crystal; space group; theory; shear sound velocity [km s⁻¹]
Co2NbO3(PO4); Cm, no. 8; ML-r²SCAN+U; 3.30
Sr2Pb(OH)6; P21; ML-r²SCAN+U; 2.20
Mg4GaCuRu6; R-3m, no. 166; ML-DFT-r2SCAN; 2.63
YIrNi; Imma, no. 74; ML-DFT-r2SCAN; 2.37